Approximate values from a learned model for real and hypothetical materials (not simulated directly)

Within ML-r²SCAN, Mg4Ir3Ag (P4/mmm) is found to have a spin-orbit-corrected cohesive energy E_coh of 3.91 eV per atom.
Within ML-r²SCAN, TaNi3 (P21/m) is found to have a spin-orbit-corrected cohesive energy E_coh of 5.65 eV per atom.
Within ML-r²SCAN, FeAu2Te2 (Ibam) is found to have a spin-orbit-corrected cohesive energy E_coh of 3.17 eV per atom.
In2IrFZn (Imm2) was studied in ML-r²SCAN, where its spin-orbit-corrected cohesive energy E_coh equals 3.39 eV per atom.
Within ML-r²SCAN, Hf3V8Cr3Pt4 (C2/m) is found to have a spin-orbit-corrected cohesive energy E_coh of 5.25 eV per atom.
Within ML-r²SCAN, Ca2Zr4Sb2Ir2O19 (Pm) is found to have a spin-orbit-corrected cohesive energy E_coh of 5.96 eV per atom.
Within ML-r²SCAN, MgAl10CuIr12 (Cmmm) is found to have a spin-orbit-corrected cohesive energy E_coh of 5.81 eV per atom.
Within ML-r²SCAN, MgPdAu (Cm) is found to have a spin-orbit-corrected cohesive energy E_coh of 3.73 eV per atom.
Mn2Ag2Au13N (P4/mmm) was studied in ML-r²SCAN, where its spin-orbit-corrected cohesive energy E_coh equals 3.62 eV per atom.
Sr4Sc5In3SnPd6 (Immm) was studied in ML-r²SCAN, where its spin-orbit-corrected cohesive energy E_coh equals 3.97 eV per atom.
Within ML-r²SCAN, RuPt6Al5 (Immm) is found to have a spin-orbit-corrected cohesive energy E_coh of 5.47 eV per atom.
Within ML-r²SCAN, Y4AsN3 (P63/mmc) is found to have a spin-orbit-corrected cohesive energy E_coh of 6.00 eV per atom.
W2Au2Al (Cmmm) was studied in ML-r²SCAN, where its spin-orbit-corrected cohesive energy E_coh equals 5.25 eV per atom.
GeS (germanium monosulfide) (P3m1) was studied in ML-r2SCAN+rVV10, where its spin-orbit-corrected cohesive energy E_coh equals 3.74 eV per atom.
Within ML-r²SCAN, ScSbAg4 (C2/m) is found to have a spin-orbit-corrected cohesive energy E_coh of 3.19 eV per atom.
NiRuCu3 (P21/m) was studied in ML-r²SCAN, where its spin-orbit-corrected cohesive energy E_coh equals 4.41 eV per atom.
BaSrCa2AgAu4 (Imm2) was studied in ML-r²SCAN, where its spin-orbit-corrected cohesive energy E_coh equals 3.51 eV per atom.
Tl2YAcSe4 (P2/m) was studied in ML-r2SCAN+rVV10, where its spin-orbit-corrected cohesive energy E_coh equals 4.36 eV per atom.
Within ML-r²SCAN, Al2Rh3Pt3 (Pmmm) is found to have a spin-orbit-corrected cohesive energy E_coh of 5.45 eV per atom.
Ru2MoGe (P4/mmm) was studied in ML-r²SCAN, where its spin-orbit-corrected cohesive energy E_coh equals 5.48 eV per atom.
Within ML-r²SCAN, Pd3Ni2Ir6 (P-1) is found to have a spin-orbit-corrected cohesive energy E_coh of 5.38 eV per atom.
Sr4Li2HfIr9O28 (Pmm2) was studied in ML-r²SCAN, where its spin-orbit-corrected cohesive energy E_coh equals 5.12 eV per atom.
Ta2Ir2GaSb (I-42d) was studied in ML-r²SCAN, where its spin-orbit-corrected cohesive energy E_coh equals 6.26 eV per atom.
Within ML-r²SCAN, Ir3Co2Ge3 (Cmcm) is found to have a spin-orbit-corrected cohesive energy E_coh of 5.09 eV per atom.
Within ML-r2SCAN+rVV10, BaSrBi3 (Pnna) is found to have a spin-orbit-corrected cohesive energy E_coh of 2.97 eV per atom.
LiPtOsSi (F-43m) was studied in ML-r²SCAN, where its spin-orbit-corrected cohesive energy E_coh equals 5.28 eV per atom.
Within ML-r²SCAN, AuIn2Sn (R-3m) is found to have a spin-orbit-corrected cohesive energy E_coh of 2.89 eV per atom.
MnTa2NbS8 (Pmm2) was studied in ML-r2SCAN+rVV10, where its spin-orbit-corrected cohesive energy E_coh equals 5.31 eV per atom.
Within ML-r2SCAN+rVV10, RbErBeCl6 (P3) is found to have a spin-orbit-corrected cohesive energy E_coh of 4.15 eV per atom.
Mo6NiZn2 (P-62m) was studied in ML-r²SCAN, where its spin-orbit-corrected cohesive energy E_coh equals 4.54 eV per atom.
Within ML-r²SCAN, Fr3RbSb4As8O32 (P-3) is found to have a spin-orbit-corrected cohesive energy E_coh of 4.14 eV per atom.
WCu6Al6 (Immm) was studied in ML-r²SCAN, where its spin-orbit-corrected cohesive energy E_coh equals 4.24 eV per atom.